formula	symmetry	system	functional	remark	result
BeGaO3	P-31m	F incorporated on the O sublattice (F(O)), in the growth limit that most favours this defect	ML-r2SCAN with HSE06 band edges	further charges may be stable	formation energy with Fermi level in mid gap 0.72 eV
TlPt8Sr3	R3m	neutral Sr monovacancy (V(Sr)), Sr-rich	ML-r²SCAN	-	formation energy 2.85 eV
Al5As3O3	Pmm2	O monovacancy (V(O))	ML-HSE06	further charges may be stable	transition level above valence band (0/-1) 1.97 eV
BaCuSi	P213	-	ML-r²SCAN	-	shear modulus 25.6 GPa
SnTe glass (atomic ratio Sn:Te = 30:70)	-	-	ML-r2SCAN with HSE06's shift	a learned potential made the glass; this method failed a lab check	predicted Tauc gap 0.29 eV
Ir2W3V2	I4/mmm	-	ML-r²SCAN	-	shear modulus 133 GPa
interface of Zn0.375Mg0.625S0.4375Te0.5625 with GaAs0.0625P0.3125Sb0.625 (substrate: InP(110))	-	-	ML-HSE06 with spin–orbit coupling	this method failed a lab check	hole barrier from the first layer into the second -1.25 eV
barium aluminum oxide (BaAl2O4)	Cmcm	-	ML-r²SCAN	-	electronic permittivity by r2SCAN 3.14